Machine-learning estimates, not calculations

Q: What does ML-predicted r²SCAN+rVV10 give for Cu(111) on Mo5Si3(101) (W5Si3 structure) (remark: this method has passed no lab check, and failed one on pairs that react)?
A: The work of separation (WoS) is 3.43 J/m^2.

Task: estimate the ML-predicted r²SCAN+rVV10 result for cubic LaRu<sub>2</sub>(110) on an antiperovskite Na<sub>3</sub>OCl(110) substrate (remark: this method failed a lab check: work of separation).
Answer: work of interfacial separation 1.14 J/m^2